Estimated by a model fitted to DFT

1. Y2O3 in Ia-3, Ni migration by the interstitial mechanism, bixbyite, charge +1: ML-predicted DFT-r2SCAN migration barrier 0.84 eV
2. titanium(III) nitride, V_N-mediated Cr_N diffusion: estimated DFT-r2SCAN migration barrier 4.34 eV
3. anatase titanium(IV) oxide, V_O-mediated As_O diffusion, charge state -1: ML-estimated DFT-HSE06 migration barrier 3.01 eV
4. InGaAs2 in P-4m2, Li migration by the interstitial mechanism, ordered zinc-blende, charge +1: ML-estimated DFT-r2SCAN migration barrier 0.47 eV
5. CdTe in F-43m, Ar migration by the interstitial mechanism, zinc-blende, charge 0: estimated DFT-r2SCAN migration barrier 0.76 eV
6. ZnS in F-43m, Ge migration by the interstitial mechanism, zinc-blende, charge +1: ML-predicted DFT-r2SCAN migration barrier 0.81 eV
7. gallium monophosphide, migration of the C interstitial, charge state -1: estimated DFT-r2SCAN migration barrier 0.97 eV
8. garnet Y3Al5O12, V_O-mediated C_O diffusion, charge state +2: estimated DFT-r2SCAN migration barrier 1.7 eV